the ZnSe0.6875Te0.3125/Al0.1875Ga0.8125As heterojunction (substrate: AlAs(001)) was studied in ML-HSE06 + SOC (remark: this method failed a lab check), where its ΔEv (ZnSe0.6875Te0.3125 relative to Al0.1875Ga0.8125As) equals -0.27 eV.
A (331)-oriented surface of Cu6BeO8 in Fm-3m was studied in ML-r2SCAN, where its surface energy per unit area equals 0.86 J/m2.
Within an ML model of a dielectric-dependent hybrid + SOC, the β-Al1.25Ga0.75O3/β-Al0.25In0.5Ga1.25O3 heterojunction (substrate: β-In0.25Ga1.75O3(010)) (remark: this method failed a lab check) is found to have a ΔEv (β-Al1.25Ga0.75O3 relative to β-Al0.25In0.5Ga1.25O3) of -0.16 eV.
Within an ML model of a dielectric-dependent hybrid + SOC, the β-Al0.75In0.5Ga0.75O3/β-Al1.5In0.5O3 heterojunction (substrate: β-Ga2O3(010)) (remark: this method failed a lab check) is found to have a ΔEc (β-Al1.5In0.5O3 relative to β-Al0.75In0.5Ga0.75O3) of 0.88 eV.
Mg2V6Si18Po4Ru3 in P1 was studied in ML-r2SCAN, where its ε∞ equals 24.3.
Within ML-r2SCAN+rVV10, PBr7 in Pnma is found to have an E_f of -0.24 eV atom⁻¹.
IrCuAl4 in P4/mmm was studied in ML-r2SCAN, from the Fermi surface, where its mean plasma frequency equals 6.79 eV.
Within ML-r2SCAN, Ba3CdS4 in P-43m is found to have an average lattice thermal conductivity κL at 300 K without isotope scattering (Boltzmann transport equation, r2SCAN) of 2.63 W/(m·K).